Surrogate-model predictions

* α-aluminium oxide, Cd$_{Al}$–C$_{Al}$ pair: estimated HSE06 (remark: shallow levels aren't counted) (4-/6-) level relative to the valence band maximum 7.16 eV